Machine-learning estimates, not calculations

cubic In2O3 (space group Ia-3), diffusion of indium-site niobium via indium vacancies, bixbyite, triply negative
functional: ML-estimated r2SCAN
migration barrier: 2.8 eV

wurtzite GaN (space group P63mc), substitutional sulfur impurity at the nitrogen site paired with interstitial potassium
functional: estimated HSE06
binding energy (positive if they attract) (between neutral defects): -0.45 eV

beta-Ga2O3 (space group C2/m), substitutional beryllium impurity at the gallium site paired with a substitutional copper impurity at the gallium site
functional: ML-HSE06
binding energy (positive if they attract) (Be_Ga(0) + Cu_Ga(+1) → Be_Ga–Cu_Ga(+1)): 0.65 eV

zincite (ZnO), substitutional silver impurity at the zinc site paired with a substitutional yttrium impurity at the zinc site
functional: estimated HSE06
binding energy (positive if they attract) (between neutral defects): 1.95 eV

orthorhombic HfO2 (space group Pca21), interstitial nitrogen diffusion, polar orthorhombic, triply positive
functional: ML-predicted r2SCAN
migration barrier: 0.9 eV

h-BN (space group P63/mmc), Cl on N's site next to interstitial Fe
functional: ML-estimated HSE06
remark: shallow levels aren't counted
transition level below conduction band (+1/0): 1.94 eV

4H-SiC, substitutional fluorine impurity at the carbon site paired with a substitutional lutetium impurity at the silicon site
functional: ML-HSE06
binding energy (positive if they attract) (between neutral defects): 4.46 eV

monoclinic ZrO2, substitutional fluorine impurity at the oxygen site paired with a substitutional iron impurity at the zirconium site
functional: ML-predicted HSE06
remark: shallow levels aren't counted
transition level above valence band (+1/0): 0.97 eV

monoclinic Al2O3 (space group C2/m), diffusion of aluminum-site cadmium via aluminum vacancies, θ-phase, net charge -4
functional: estimated HSE06
migration barrier: 2.44 eV

antiferrodistortive SrTiO3, substitutional magnesium impurity at the strontium site paired with a substitutional rhenium impurity at the titanium site
functional: surrogate HSE06
remark: shallow levels aren't counted
transition level above valence band (+1/0): 2.91 eV

cubic AlAs (space group F-43m), interstitial germanium diffusion, zinc-blende, net charge 0
functional: ML-predicted HSE06
migration barrier: 0.9 eV

cubic CaF2 (space group Fm-3m), substitutional germanium impurity at the calcium site paired with a substitutional zinc impurity at the calcium site
functional: ML-estimated HSE06
binding energy (positive if they attract) (Ge_Ca(0) + Zn_Ca(0) → Ge_Ca–Zn_Ca(0)): 0.46 eV

cubic Y2O3 (space group Ia-3), W on Y's site next to interstitial Ni
functional: estimated HSE06
remark: shallow levels aren't counted
transition level above valence band (-1/-2): 5.21 eV

w-AlN, substitutional lithium impurity at the aluminum site paired with interstitial oxygen
functional: ML-HSE06
binding energy (positive if they attract) (Li_Al(+1) + O_i(0) → Li_Al–O_i(+1)): 1.79 eV

tetragonal GeO2, substitutional beryllium impurity at the germanium site paired with a substitutional indium impurity at the germanium site
functional: ML-HSE06
binding energy (positive if they attract) (Be_Ge(+1) + In_Ge(0) → Be_Ge–In_Ge(+1)): 1.06 eV

diamond (C), vacancy paired with interstitial potassium
functional: ML-predicted HSE06
binding energy (positive if they attract) (Fermi level at the conduction band's bottom): 7.03 eV

InGaZnO4 (space group P2/m), Te migration by the interstitial mechanism, ordered crystalline, charge +2
functional: ML-predicted r2SCAN
migration barrier: 1.13 eV

sinoite (Si2N2O), substitutional gallium impurity at the silicon site paired with a nitrogen-on-silicon antisite defect
functional: ML-HSE06
binding energy (positive if they attract) (Ga_Si(-1) + N_Si(-3) → Ga_Si–N_Si(-4)): -1.57 eV

zinc-blende Si0.5Ge0.5 (space group F-43m), substitutional silver impurity at the silicon site paired with interstitial oxygen, modeled as an ordered alloy
functional: surrogate HSE06
binding energy (positive if they attract) (Ag_Si(-1) + O_i(0) → Ag_Si–O_i(-1)): 0.36 eV

zinc-blende GaAs (space group F-43m), B on Ga's site next to interstitial Mn
functional: estimated HSE06
remark: shallow levels aren't counted
transition level above valence band (+1/0): 0.86 eV

cubic MgO (space group Fm-3m), substitutional boron impurity at the magnesium site paired with a substitutional iodine impurity at the oxygen site
functional: ML-estimated HSE06
remark: shallow levels aren't counted
transition level above valence band (+1/0): 5.32 eV

quartz (SiO2) (space group P3221), substitutional zirconium impurity at the silicon site paired with interstitial nitrogen
functional: estimated HSE06
binding energy (positive if they attract) (Fermi level at mid-gap): 0.54 eV

molybdenite (MoS2) (space group P63/mmc), substitutional aluminum impurity at the molybdenum site paired with a missing molybdenum atom
functional: surrogate HSE06
remark: shallow levels aren't counted
transition level above valence band (-2/-3): 0.83 eV